Machine-learning estimates, not calculations

compound & method & remark & result \\
\hline
R-3c InBO3(10-11) on P21/m TiS3(001) & ML-predicted r²SCAN+rVV10 & - & separation work 0.35 J m⁻² \\
hexagonal Re (0001)/cubic Cs$_2$PbCl$_6$ (100) & ML-predicted r²SCAN+rVV10 & this method failed a lab check: work of separation & separation work 0.44 J m⁻² \\
Pm-3m KZnF3(110) on I41/amd CaCrO4(101) & ML-predicted r²SCAN+rVV10 & - & separation work 0.69 J m⁻² \\
Pm-3m PdCu3(111) on P-3m1 Ba5Nb4O15(0001) & ML-predicted r²SCAN+rVV10 & this method failed a lab check: work of separation & separation work 0.7 J m⁻² \\
cubic TiCoSb (100)/tetragonal Ba$_3$TiS$_5$ (001) & ML-predicted r²SCAN+rVV10 & - & separation work 1.2 J m⁻² \\
Co (0001) in contact with TiB (210) & ML-predicted r²SCAN+rVV10 & this method has passed no lab check, and failed one on pairs that react & ideal work of separation (W$_{sep}$) 4.61 J m⁻² \\
P63/mmc Co(0001) on Fm-3m Ag(110) & ML-predicted r²SCAN+rVV10 & - & separation work 2.38 J m⁻² \\
P6/mmm NdGa2(0001) on Fm-3m Ag(110) & ML-predicted r²SCAN+rVV10 & - & separation work 2.2 J m⁻² \\
tetragonal Hf$_3$Si$_2$ (110)/orthorhombic BaBr$_2$ (100) & ML-predicted r²SCAN+rVV10 & this method failed a lab check: work of separation & separation work 1.23 J m⁻² \\
orthorhombic CrB (111)/α-W (110) & ML-predicted r²SCAN+rVV10 & - & separation work 5.39 J m⁻² \\
C15 YRh$_2$ (110)/cubic TaC (100) & ML-predicted r²SCAN+rVV10 & - & separation work 2.98 J m⁻² \\
hexagonal NbSe$_2$ (0001)/zircon-type YVO$_4$ (100) & ML-predicted r²SCAN+rVV10 & this method failed a lab check: work of separation & separation work 0.38 J m⁻² \\
cubic YIr$_2$ (111)/rhombohedral CsICl$_2$ (01$\bar{1}$2) & ML-predicted r²SCAN+rVV10 & this method failed a lab check: work of separation & separation work 2.64 J m⁻² \\
P63/mmc Zr2InN(0001) on P63/mmc WS2(0001) & ML-predicted r²SCAN+rVV10 & this method failed a lab check: work of separation & separation work 2.33 J m⁻² \\
CsCl-type YbPd (111)/cubic C (111) & ML-predicted r²SCAN+rVV10 & this method failed a lab check: work of separation & separation work 3.44 J m⁻² \\
B2 HoRh (110)/cubic GaAs (110) & ML-predicted r²SCAN+rVV10 & this method failed a lab check: work of separation & separation work 2.11 J m⁻² \\